Rough figures, taken from calculations and perturbed at random.

Using approximate HSE06, we find that the binding energy (positive if they attract) (between neutral defects) for the Hf_Al-Mg_Al complex in alpha-Al2O3 is 7.3 eV.
Note on the Hf_Al-Si_Al complex in AlN: binding energy (positive if they attract) (between neutral defects) with approximate HSE06 is 1.1 eV.
The approximate HSE06 prediction for the binding energy (positive if they attract) (between neutral defects) of the S_N-Zn_Al complex in AlN is about 5.3 eV.
For Al on Ga's site next to In on Ga's site in wurtzite GaN (P63mc), approximate HSE06 gives the binding energy (positive if they attract) (between neutral defects) as about 0.3 eV.
Checked the approximate HSE06 binding energy (positive if they attract) (between neutral defects) for the Mn_Ga-Zn_Ga complex in GaN and got 1.0 eV.
For a system consisting of the N_C-V_C complex in 3C-SiC (F-43m, No. 216), the approximate HSE06 binding energy (positive if they attract) (between neutral defects) is about 0.1 eV.
Method: approximate HSE06; property: binding energy (positive if they attract) (between neutral defects); structure: the Hf_Zr-H_i complex in monoclinic ZrO2 (P21/c, No. 14); value: about 0.29 eV.
The approximate HSE06 functional places the binding energy (positive if they attract) (between neutral defects) for the In_Ga-Zn_Ga complex in GaAs at 0.2 eV.
Approximate HSE06 predicts the binding energy (positive if they attract) (between neutral defects) for the La_Zr-N_O complex in ZrSiO4 (I41/amd, No. 141) to be about 1.76 eV.
System: the V_Al-V_N complex in AlN (remark: v_Al can rearrange into a lower defect); functional: approximate HSE06; binding energy (positive if they attract) (between neutral defects): 5.1 eV.
If approximate HSE06 is used for the B_C-Be_Si complex in 4H-SiC (remark: B_C–Be_Si can rearrange into a lower defect), the resulting binding energy (positive if they attract) (between neutral defects) is 1.71 eV.
Here the binding energy (positive if they attract) (between neutral defects) for N on B's site next to N on B's site in h-BN (P63/mmc) is given by approximate HSE06 as -0.35 eV.
The table lists the approximate HSE06 binding energy (positive if they attract) (between neutral defects) for the Sn_In-Sn_In complex in CuAu-I ordered In0.5Ga0.5As (compositionally ordered alloy) (remark: Sn_In–Sn_In(+2) can rearrange into a lower defect) as -0.18 eV.
The binding energy (positive if they attract) (between neutral defects) for La on Hf's site next to W on Hf's site in HfZrO4 (Pc, an ordered alloy), according to approximate HSE06, is 3.19 eV.
The binding energy (positive if they attract) (between neutral defects) for the Al_Si-Si_i complex in Si (remark: Al_Si–Si_i(+1) has rearranged away from the named sites), according to approximate HSE06, is about 2.18 eV.
Approximate HSE06 puts the binding energy (positive if they attract) (between neutral defects) for the O_N-S_N complex in BN (F-43m, No. 216) at about 1.72 eV.
Note that the approximate HSE06 binding energy (positive if they attract) (between neutral defects) for the Te_Sb-Te_Sb complex in GaSb is -0.1 eV.
Within approximate HSE06, the binding energy (positive if they attract) (between neutral defects) for the O_S-V_Mo complex in 2H-MoS2 comes to about 0.2 eV.
